# Estimates from a network trained on simulations for materials that may not exist (not calculations)

With ML-r2SCAN+rVV10 with HSE06 band edges, we obtain for La(111) on top of ZrO2-terminated BaZrO3(001) an electron Schottky barrier of 0.3 eV.
With ML-r2SCAN+rVV10 with HSE06 band edges, we obtain for Mn(Zn) in Ca1 Te2 Zn1 (space group I-42d) (growth conditions giving the lowest defect formation energy) (remark: further charges may be stable) a formation energy with the Fermi level at midgap of -0.1 eV.
With ML-r²SCAN, we obtain for the Ge3 Ni3 V1 Zn1 (10-11) surface (space group P-31m) an E_vac − EF of 4.6 eV.
With ML-r2SCAN+rVV10, we obtain for Ag4 Ba2 Bi3 Sn1 (space group P-4m2) a formation energy per atom of -0.4 eV atom⁻¹.
Calculations on Mg1 Na2 O4 Si1 (space group Pc) with ML-HSE yield a static relative permittivity of 5.4.
With ML-r2SCAN+rVV10, we obtain for amorphous B0.76La0.2Zr0.04OxNy (N/(N+O) = 0.06) (remark: a learned potential made the glass) an energy of formation of -2.8 eV atom⁻¹.
Calculations on Cs1 La1 S3 Se2 (space group I-4) with ML-r²SCAN yield an ion-clamped dielectric constant (r²SCAN) of 5.5.
Calculations on interstitial Zn in WO3 (space group P21/c) with an ML model of the study of a defect (r2SCAN, against HSE06's band edges) (remark: further charges may be stable) yield a defect formation energy at mid-gap under the most favorable growth conditions of -1.8 eV.
Calculations on TaB2 on AlGaSb2(001) with ML-r²SCAN yield a γ_int of 1.3 J m-2.
Calculations on Al1 P3 Rh6 (space group P21/m) with ML-r2SCAN, from the Fermi surface yield a ⟨ħω_p⟩ of 2.4 eV.
With ML-r²SCAN, we obtain for the Ca7 Ge1 N6 (011) surface (space group P-1) an ionisation energy of 2.5 eV.
With an ML model of a dielectric-dependent hybrid + SOC, we obtain for CaSnO3/SrHf0.5Ti0.5O3 on LaGa0.25In0.75O3(001) (remark: this method failed a lab check) a VBM of CaSnO3 relative to SrHf0.5Ti0.5O3 of -0.5 eV.
With ML-r2SCAN+rVV10, we obtain for a SrAgP(10-12) [P63/mmc]/Cu(100) [Fm-3m] junction (remark: this method failed a lab check) a work of separation of 1.9 J m-2.
Calculations on a W2B(101) [I4/mcm] contact on CaO2H2(0001) [P-3m1] with ML-r2SCAN+rVV10 with HSE06 band edges (remark: this method failed a lab check) yield an electron Schottky barrier of 1.7 eV.
With ML-r2SCAN+rVV10, we obtain for amorphous Sr0.5Ge0.28Zn0.22O1.28 (remark: a learned potential made the glass) an energy of formation of -2.5 eV atom⁻¹.
With ML-r2SCAN+rVV10 with HSE06 band edges, we obtain for Ag(Zn) in Sr1 Te3 Zn2 (space group Cc) (growth conditions giving the lowest defect formation energy) (remark: further charges may be stable) a formation energy with the Fermi level at midgap of -0.1 eV.